Neural-network predictions for known or invented materials (not first-principles results):

We ran ML-HSE06 hybrid DFT on Ni2AgF5 (Cmcm) and found that its electronic polarizability is 8.1 Å³ per formula unit.

We ran ML-HSE06 hybrid DFT on AlCuSiSe4 (I-4) and found that its electronic polarizability is 24.4 Å³ per formula unit.

We ran ML-r2SCAN meta-GGA on Sr2Nb2O7 (Cmcm) and found that its electronic polarizability is 20.0 Å³ per formula unit.

When lithium bifluoride (R-3m) is calculated with ML-HSE06 hybrid DFT, the electronic polarizability is 2.49 Å³ per formula unit.

We ran ML-HSE06 hybrid DFT on Cd2RbCs3H8 (P-3m1) and found that its electronic polarizability is 28.5 Å³ per formula unit.

We ran ML-HSE06 hybrid DFT on NaSbWO6 (P-1) and found that its electronic polarizability is 12.7 Å³ per formula unit.

We ran ML-r2SCAN and r2SCAN+rVV10 on HfSe2S (P2_1/m) and found that its electronic polarizability is 15.8 Å³ per formula unit.

When FeSrKO3 (Cmce) is calculated with ML-r2SCAN+U and HSE06, the electronic polarizability is 10.3 Å³ per formula unit.

When MgBaS2 (Pnma) is calculated with ML-r2SCAN and r2SCAN+rVV10, the electronic polarizability is 13.5 Å³ per formula unit.

When InAgTl2Sb2Te2Se4 (P-3m1) is calculated with ML-r2SCAN meta-GGA, the electronic polarizability is 63.5 Å³ per formula unit.

We ran ML-HSE06 hybrid DFT on Fe2DySrO5 (Pmma) and found that its electronic polarizability is 15.1 Å³ per formula unit.

When Bi2CaPdO6 (P21/c) is calculated with ML-HSE06 hybrid DFT, the electronic polarizability is 21.0 Å³ per formula unit.

We ran ML-HSE06 hybrid DFT on P3VSe4 (P-43m) and found that its electronic polarizability is 33.6 Å³ per formula unit.

We ran ML-HSE06 hybrid DFT on Au2CaO4 (I4_1/a) and found that its electronic polarizability is 13.1 Å³ per formula unit.

When Sr10Sb6AtF (P2_1) is calculated with ML-HSE06 hybrid DFT, the electronic polarizability is 85 Å³ per formula unit.

We ran ML-HSE06 hybrid DFT on Lu2TiO5 (Pnma) and found that its electronic polarizability is 12.2 Å³ per formula unit.

We ran ML-HSE06 hybrid DFT on SnNaP (P6_3mc) and found that its electronic polarizability is 13.3 Å³ per formula unit.

We ran ML-r2SCAN meta-GGA on NpCu4As3Au8S16 (P1) and found that its electronic polarizability is 85 Å³ per formula unit.

When Mn3Sr4O10 (Cmce) is calculated with ML-r2SCAN+U and HSE06, the electronic polarizability is 27.6 Å³ per formula unit.

We ran ML-HSE06 hybrid DFT on La3TlO6 (R-3) and found that its electronic polarizability is 21.5 Å³ per formula unit.

We ran ML-HSE06 hybrid DFT on HfPt2O6 (P-31m) and found that its electronic polarizability is 15.8 Å³ per formula unit.

We ran ML-r2SCAN meta-GGA on WNbAgO6 (R3) and found that its electronic polarizability is 17.4 Å³ per formula unit.

When RbScHCoV2O9 (P-1) is calculated with ML-r2SCAN meta-GGA, the electronic polarizability is 23.3 Å³ per formula unit.

We ran ML-HSE06 hybrid DFT on K2NdP5O15 (Cc) and found that its electronic polarizability is 25.1 Å³ per formula unit.